These calculated values have been blurred a little, so none is exact.

The valence band offset of Mo0.25W0.75S2 with respect to PtSeTe that approximate r2SCAN+rVV10 with HSE06 band edges assigns to the PtSeTe/MoxW1−xS2 (x = 0.25) vdW heterojunction (remark: this method failed a lab check: barrier for holes) is about -0.98 eV.
In the case of the CaI2/phosphorene vdW heterojunction (remark: this method failed a lab check: barrier for holes), the valence band offset of phosphorene with respect to CaI2 from approximate r2SCAN+rVV10 with HSE06 band edges is 1.6 eV.
Approximate r2SCAN+rVV10 with HSE06 band edges | the WSi2N4/GaTe vdW heterojunction (remark: this method failed a lab check: barrier for holes) | valence band offset of GaTe with respect to WSi2N4 | 0.2 eV
With approximate r2SCAN+rVV10 with HSE06 band edges, the valence band offset of WTeS with respect to MoTe2 for the MoTe2/WTeS vdW heterojunction (remark: this method failed a lab check: barrier for holes) is about -1.2 eV.
What does approximate r2SCAN+rVV10 with HSE06 band edges give for the valence band offset of Mo0.5W0.5Te2 with respect to BiOCl of BiOCl on Mo0.5W0.5Te2 (remark: this method failed a lab check: barrier for holes)? 3.0 eV.
With exchange and correlation described by approximate r2SCAN+rVV10 with HSE06 band edges, the valence band offset of MoTe2 with respect to BiTeCl for the BiTeCl/MoTe2 vdW heterojunction (remark: unreliable, as it has next to no gap; this method failed a lab check: barrier for holes) is about 1.93 eV.
